Properties predicted by machine learning for materials that may not exist

Compound, Space group, Case, Functional, Cutoff frequency for 90% of the phonon heat transport [cm^-1]
ZrSiNiO5, R3c, at 300 K, ML-DFT-r2SCAN, 181
Sr3Mn2TeO9, P-3m1, T = 300 K, ML-r2SCAN+U, 329
Ho2ZnS4, Fd-3m, at 300 K, ML-r2SCAN+rVV10, 88
Y2Cr2Cl3F9, P3, T = 300 K, ML-r2SCAN+U, 153
SrAu2(P2O7)2, R3m, at 300 K, ML-DFT-r2SCAN, 226
SrCa3(P2O7)2, P2_1/c, T = 300 K, ML-DFT-r2SCAN, 176
Li2CaAs, R3m, T = 300 K, ML-DFT-r2SCAN, 129
HfNpUVS10, P2/c, T = 300 K, ML-r2SCAN+U, 103
chalcopyrite MgSiSb2, -, T = 300 K, ML-r2SCAN+rVV10, 82
K4Sc2O5, P2_1/c, T = 300 K, ML-r2SCAN+U, 284
Bi2HgSe2S2, R-3m, T = 300 K, ML-r2SCAN+rVV10, 91
TlErTe2, Pbam, T = 300 K, ML-r2SCAN+rVV10, 103